Machine-learning estimates, not calculations

P42/mnm MoO2(001) on Pnma Ca2Sn(100); ML-r²SCAN+rVV10 (remark: this method failed a lab check: work of separation); work of separation: 1.77 J/m²
trigonal SrZn2P2(0001) covered by hexagonal MgB2(10-10); ML-r²SCAN+rVV10 (remark: this method failed a lab check: work of separation); work of separation: 1.88 J/m²
α-Ta(100) covered by orthorhombic TiGe2(010); ML-r²SCAN+rVV10; work of separation: 3.67 J/m²
rhombohedral CuRhO2(01-12) covered by hexagonal BaAg5(10-10); ML-r²SCAN+rVV10 (remark: this method failed a lab check: work of separation); work of separation: 2.07 J/m²
P213 PdGa(110) on Pm-3m ZrIr3(111); ML-r²SCAN+rVV10; work of separation: 3.51 J/m²
orthorhombic BaCl2(100) covered by scheelite ZrGeO4(001); ML-r²SCAN+rVV10; work of separation: 0.47 J/m²
matlockite-type PbBrF(001) covered by tetragonal Ba2SnO4(001); ML-r²SCAN+rVV10; work of separation: 0.32 J/m²
cubic LaCd(111) covered by TaN(10-10) (P-6m2); ML-r²SCAN+rVV10; work of separation: 2.06 J/m²
Fd-3m LaNi2(111) on Pm-3m Sc3InN(100); ML-r²SCAN+rVV10; work of separation: 2.14 J/m²
tetragonal Ta2Ni(110) covered by tetragonal Nb3B2(111); ML-r²SCAN+rVV10; work of separation: 5.13 J/m²
rhombohedral NaLuS2(10-14) covered by body-centered cubic Mo(100); ML-r²SCAN+rVV10 (remark: this method failed a lab check: work of separation); work of separation: 1.53 J/m²
hexagonal LaGa2(10-12) covered by body-centered cubic V(110); ML-r²SCAN+rVV10; work of separation: 3.1 J/m²
Fm-3m Cs2PtCl6(110) on P4/nmm LaOF(101); ML-r²SCAN+rVV10; work of separation: 0.29 J/m²
rhombohedral RbLuO2(10-14) covered by trigonal ZrSe2(0001); ML-r²SCAN+rVV10; work of separation: 0.49 J/m²
orthorhombic PtGe(101) covered by tetragonal Sn(110); ML-r²SCAN+rVV10; work of separation: 1.91 J/m²
rosiaite-type PbSb2O6(11-20) covered by rhombohedral TlBiTe2(0001); ML-r²SCAN+rVV10; work of separation: 0.39 J/m²
P21/m HfTe3(001) on P21/c Pb2O3(100); ML-r²SCAN+rVV10 (remark: this method failed a lab check: work of separation); work of separation: 0.37 J/m²
L12 ScRh3(110) covered by orthorhombic V6Si5(011); ML-r²SCAN+rVV10; work of separation: 4.72 J/m²
tetragonal TiGa3(112) covered by NaCl-type HgPo(110); ML-r²SCAN+rVV10; work of separation: 1.42 J/m²
P63/mmc RhTe(10-10) on P63/mmc Cd(10-11); ML-r²SCAN+rVV10; work of separation: 1.16 J/m²
hexagonal Nb4AlC3(0001) covered by cubic Fe(110); ML-r²SCAN+rVV10; work of separation: 4.88 J/m²
MAX-phase Zr2InN(0001) covered by face-centered cubic Au(110); ML-r²SCAN+rVV10; work of separation: 3.84 J/m²
rhombohedral RbNdSe2(0001) covered by hexagonal MoP(10-11); ML-r²SCAN+rVV10 (remark: this method failed a lab check: work of separation); work of separation: 0.43 J/m²
cubic LaZn(100) covered by hexagonal Be(10-10); ML-r²SCAN+rVV10; work of separation: 2.86 J/m²